BeMg on amorphous ZrO2 by ML-r2SCAN (remark: a learned potential made the glass) -> W$_{sep}$ (unrelaxed) 2.4 J m-2
amorphous HfO$_{2}$ covered by Mo$_{3}$Cr, interfacial oxygen 2 nm⁻² by ML-r2SCAN (remark: a learned potential made the glass) -> W$_{sep}$ (unrelaxed) 2.8 J m-2
amorphous ZrO$_{2}$ covered by Sb$_{3}$Pd by ML-r2SCAN (remark: a learned potential made the glass) -> W$_{sep}$ (unrelaxed) 0.2 J m-2
amorphous Al$_{2}$O$_{3}$ covered by crystalline Hf$_{3}$TiC$_{4}$, interfacial oxygen 4.5 nm⁻² by ML-r2SCAN (remark: a learned potential made the glass) -> W$_{sep}$ (unrelaxed) 2.9 J m-2
amorphous ZrO$_{2}$ covered by Bi$_{3}$Ir by ML-r2SCAN (remark: a learned potential made the glass) -> W$_{sep}$ (unrelaxed) 0.1 J m-2
amorphous HfSiO$_{4}$ covered by NbCr by ML-r2SCAN (remark: a learned potential made the glass) -> W$_{sep}$ (unrelaxed) 2.0 J m-2
amorphous HfO$_{2}$ covered by InTc by ML-r2SCAN (remark: a learned potential made the glass) -> W$_{sep}$ (unrelaxed) 0.5 J m-2
crystalline Nb3HfN4 on amorphous ZrO2 by ML-r2SCAN (remark: a learned potential made the glass) -> W$_{sep}$ (unrelaxed) 2.3 J m-2
BaTl on amorphous ZrO2 by ML-r2SCAN (remark: a learned potential made the glass) -> W$_{sep}$ (unrelaxed) 2.2 J m-2
amorphous SiO$_{2}$ covered by CdIn by ML-r2SCAN (remark: a learned potential made the glass) -> W$_{sep}$ (unrelaxed) 0.1 J m-2
amorphous HfO$_{2}$ covered by crystalline VScN$_{2}$ by ML-r2SCAN (remark: a learned potential made the glass) -> W$_{sep}$ (unrelaxed) 1.9 J m-2
amorphous Al$_{2}$O$_{3}$ covered by largely disordered Sr$_{3}$Ag by ML-r2SCAN (remark: a learned potential made the glass) -> W$_{sep}$ (unrelaxed) 2.8 J m-2
CuSi on amorphous Al2O3 by ML-r2SCAN (remark: a learned potential made the glass) -> W$_{sep}$ (unrelaxed) 1.2 J m-2
crystalline Hf on amorphous HfSiO4 by ML-r2SCAN (remark: a learned potential made the glass) -> W$_{sep}$ (unrelaxed) 3.1 J m-2
largely disordered Lu3Rh on amorphous ZrO2 by ML-r2SCAN (remark: a learned potential made the glass) -> W$_{sep}$ (unrelaxed) 5.0 J m-2
Sr3Ir on amorphous ZrO2 by ML-r2SCAN (remark: a learned potential made the glass) -> W$_{sep}$ (unrelaxed) 2.7 J m-2
Mn3Pd on amorphous ZrO2 by ML-r2SCAN (remark: a learned potential made the glass) -> W$_{sep}$ (unrelaxed) 1.9 J m-2
amorphous ZrO$_{2}$ covered by Ti$_{3}$Zn by ML-r2SCAN (remark: a learned potential made the glass) -> W$_{sep}$ (unrelaxed) 4.0 J m-2
crystalline Ru3Hf on amorphous HfO2 with 7 O/nm² between them by ML-r2SCAN (remark: a learned potential made the glass) -> W$_{sep}$ (unrelaxed) 3.5 J m-2
amorphous HfSiO$_{4}$ covered by Mo$_{3}$Pt by ML-r2SCAN (remark: a learned potential made the glass) -> W$_{sep}$ (unrelaxed) 1.6 J m-2
amorphous ZrO$_{2}$ covered by Lu$_{3}$Ta by ML-r2SCAN (remark: a learned potential made the glass) -> W$_{sep}$ (unrelaxed) 4.7 J m-2
amorphous ZrO$_{2}$ covered by crystalline ZrC by ML-r2SCAN (remark: a learned potential made the glass) -> W$_{sep}$ (unrelaxed) 2.1 J m-2
amorphous ZrO$_{2}$ covered by crystalline Be, interfacial oxygen 2 nm⁻² by ML-r2SCAN (remark: a learned potential made the glass) -> W$_{sep}$ (unrelaxed) 3.1 J m-2
amorphous SiO$_{2}$ covered by Sr$_{3}$Fe by ML-r2SCAN (remark: a learned potential made the glass) -> W$_{sep}$ (unrelaxed) 2.8 J m-2
amorphous Al$_{2}$O$_{3}$ covered by Al$_{3}$Os by ML-r2SCAN (remark: a learned potential made the glass) -> W$_{sep}$ (unrelaxed) 1.8 J m-2
amorphous HfO$_{2}$ covered by ZrV by ML-r2SCAN (remark: a learned potential made the glass) -> W$_{sep}$ (unrelaxed) 3.7 J m-2
amorphous SiO$_{2}$ covered by AlCo by ML-r2SCAN (remark: a learned potential made the glass) -> W$_{sep}$ (unrelaxed) 0.7 J m-2
crystalline IrW on amorphous Al2O3 with 4.5 O/nm² between them by ML-r2SCAN (remark: a learned potential made the glass) -> W$_{sep}$ (unrelaxed) 2.1 J m-2
TaLu on amorphous ZrO2 by ML-r2SCAN (remark: a learned potential made the glass) -> W$_{sep}$ (unrelaxed) 4.3 J m-2
amorphous Al$_{2}$O$_{3}$ covered by Fe$_{3}$Nb by ML-r2SCAN (remark: a learned potential made the glass) -> W$_{sep}$ (unrelaxed) 2.4 J m-2
amorphous HfO$_{2}$ covered by AgRu by ML-r2SCAN (remark: a learned potential made the glass) -> W$_{sep}$ (unrelaxed) 0.6 J m-2
amorphous HfO$_{2}$ covered by crystalline NbTi, interfacial oxygen 7 nm⁻² by ML-r2SCAN (remark: a learned potential made the glass) -> W$_{sep}$ (unrelaxed) 3.1 J m-2